Machine-learning estimates, not calculations

| Compound | Symmetry | Case | Theory | Remark | Result |
|---|---|---|---|---|---|
| m-zirconium(IV) oxide | - | Mn at an interstitial site paired with an Al-for-Zr substitution | ML-estimated HSE06 | - | binding energy (positive if they attract) (between neutral defects) 3.68 eV |
| aluminium nitride | - | Zr-for-Al substitution paired with a Sb-for-Al substitution | ML-HSE06 | - | binding energy (positive if they attract) (Sb_Al(+2) + Zr_Al(+1) → Sb_Al–Zr_Al(+3)) -1.01 eV |
| β-Si3N4 | P63/m | I on N's site next to Zr on Si's site | ML-estimated HSE06 | - | binding energy (positive if they attract) (Fermi level at the conduction band's bottom) 0.66 eV |
| 4H-carborundum | P6_3mc, hexagonal | O-for-Si substitution paired with an I-for-Si substitution | ML-predicted HSE06 | - | binding energy (positive if they attract) (I_Si(-1) + O_Si(0) → I_Si–O_Si(-1)) 1.68 eV |
| tetragonal germanium(IV) oxide | - | Nb-for-Ge substitution paired with an As-for-Ge substitution | surrogate HSE06 | shallow levels aren't counted | transition level above valence band (+2/0) 3 eV |
| alpha-quartz silicon(IV) oxide | P3_221, trigonal | vanadium at an interstitial site paired with a B-for-Si substitution | ML-predicted HSE06 | - | binding energy (positive if they attract) (B_Si(-1) + vanadium_i(+1) → B_Si–vanadium_i(0)) 1.87 eV |
| In2O3 | Ia-3 | Pd migration by the interstitial mechanism, bixbyite, charge 0 | estimated HSE06 | - | migration barrier 0.74 eV |
| α-Al2O3 | R-3c | As on Al's site next to Fe on Al's site | ML-HSE06 | shallow levels aren't counted | transition level above valence band (-1/-3) 6.28 eV |
| 2H-moly disulfide | - | O at an interstitial site paired with Ni at an interstitial site | estimated HSE06 | - | binding energy (positive if they attract) (Ni_i(0) + O_i(0) → Ni_i–O_i(0)) 0.18 eV |
| gallium mononitride | - | migration of the Re interstitial, q = +1 | ML-predicted r²SCAN | - | migration barrier 1.57 eV |
| β-gallium sesquioxide | C2/m, monoclinic | native Ga interstitial paired with a W-for-Ga substitution | surrogate HSE06 | - | binding energy (positive if they attract) (W_Ga(+3) + Ga_i(+3) → W_Ga–Ga_i(+6)) -2.52 eV |
| zinc telluride | - | migration of the P interstitial, q = 0 | ML-estimated r²SCAN | - | migration barrier 0.57 eV |